Estimated by a model fitted to DFT

According to surrogate r²SCAN+rVV10, Al$_3$Sc(111) bonded to ZnF$_2$(100) (remark: this method has passed no lab check, and failed one on pairs that react) has a separation work of 1.2 J m-2.